ML-r²SCAN+rVV10 predicts that a-H<sub>44</sub>Si<sub>40</sub>N<sub>9</sub>Ti<sub>7</sub> (mass density 1.886 g cm⁻³) (remark: a learned potential made the glass) has a formation energy per atom (E<sub>form</sub>) of -0.2 eV/atom.
ML-r²SCAN with HSE06 band edges gives GdSi on H-terminated diamond(001) (remark: this method failed a lab check; 4f levels left out) a Schottky barrier height for electrons of 3.6 eV.
ML-r2SCAN predicts that (Ta,Tl)O<sub>x</sub>-inserted amorphous SiO<sub>2</sub>/HfO<sub>2</sub> (inserted cations: 75% Ta, 25% Tl) (remark: a learned potential made the glass; this method failed a lab check; the HfO2 is largely crystalline) has a threshold voltage shift ΔV<sub>th</sub> of -0.45 V.
ML-r2SCAN predicts that the (001) Fe<sub>3</sub>RhO<sub>6</sub> surface (P-1) has an ionization potential (IP) of 5.3 eV.
ML-r2SCAN gives LaNi2Si2 (I4/mmm) a free-carrier plasma frequency of 4.8 eV.
ML-r²SCAN+rVV10 gives PdAgSbSe<sub>3</sub> (P3m1) a shear modulus μ of 16 GPa.
ML-r²SCAN with HSE06 band edges gives Rh<sub>2</sub>P on AlP(110) (remark: this method failed a lab check) a Schottky barrier height for electrons of 0.7 eV.
ML-r²SCAN+rVV10 with HSE06 band edges gives P6_3/mmc Os (0001) on R-3m RbLaS2 (10-14), fit 4 (remark: this method failed a lab check) a Schottky barrier height for electrons of 0.8 eV.